Estimates, from a fitted model

Columns: ML-estimated forbidden gap [eV]; ML-estimated thermal conductivity [W/(m K)]; ML-estimated volume per atom V₀ [Å³]; ML-estimated enthalpy of formation from the elements [eV per atom]; ML-estimated melting point [K]
Ca$_{0.45}$Ba$_{2.55}$B$_2$O$_5$F$_2$ = 6.14, 1.6, 14.94, -3.35, 1551
FPSnZn = 1.11, 3.2, 18.39, -1.06, 935
lanthanum cerium selenide LaCeSe$_3$ = 1.10, 0.9, 27.3, -2.22, 1881
Bi$_2$Tb$_8$Te$_7$Se$_8$ = 0.49, 0.75, 28.1, -1.51, 1604
AgAsSe$_2$S$_6$ = 2.03, 0.9, 24.2, -0.07, 546
strontium ytterbium erbium fluoride Sr$_{0.85}$Yb$_{0.1}$Er$_{0.015}$F$_{2.15}$ = 7.42, 2.6, 15.32, -4.23, 1525
La$_2$Ga$_{0.33}$SbS$_{4.6}$Se$_{0.4}$ = 1.79, 0.8, 24.3, -1.66, 1406
GdBe$_2$Sb$_5$O$_{11}$ = 3.26, 1.7, 15.23, -2.10, 1245
monoclinic In$_2$K$_2$SiS$_6$ [Cc, no. 9] = 3.26, 1.1, 26.4, -1.09, 1095
Ge$_4$Rb$_6$S$_{14}$Zn$_3$ = 3.15, 1.0, 26.9, -1.05, 1021
AgSrAs$_2$S$_6$ = 2.06, 0.75, 23.2, -0.57, 864
thallium silver copper telluride TlAg$_{0.97}$Cu$_{0.03}$Te = 0.63, 0.29, 27.7, -0.22, 799
orthorhombic lanthanum lutetium sulfide La$_3$LuS$_6$ [Pnnm, no. 58] = 2.09, 1.3, 24.2, -2.42, 1958
monoclinic rubidium bismuth tin sulfide RbBiSnS$_4$ [P2$_1$/c, no. 14] = 1.70, 0.68, 28.4, -0.70, 928
Cs2KAlCl6 [R-3m, no. 166] = 6.85, 0.58, 30.8, -2.24, 858
La2MnNiS6 = 0.79, 1.2, 20.1, -1.60, 1408
niobium copper nickel oxide Nb$_2$Cu$_{0.8}$Ni$_{0.2}$O$_6$ = 2.25, 2.5, 11.27, -2.43, 1676
GeSb$_{0.15}$Se$_{0.85}$ = 0.90, 0.9, 23.9, -0.23, 834
Y$_6$Ag$_3$Te$_{10}$I = 1.20, 0.8, 30.9, -1.27, 1502
Ag6PO5Br = 2.08, 0.69, 15.74, -0.90, 1014
MgSrSO = 4.21, 3.9, 18.43, -2.56, 1821
lanthanum cobalt sulfide LaCoS$_3$ = 0.58, 1.7, 19.31, -1.50, 1460
CsGdCdO3 = 3.80, 1.5, 18.00, -2.40, 1635
silver gallium indium selenide AgGa$_{0.96}$In$_{0.04}$Se$_2$ = 1.74, 0.9, 24.5, -0.52, 1124